Properties predicted by machine learning (not simulated directly).

Compound, Symmetry, Method, Static dielectric constant ε_0
orthorhombic LiLaSe2 (lithium lanthanum selenide), Pnma, ML-DFT (r2SCAN), 15.8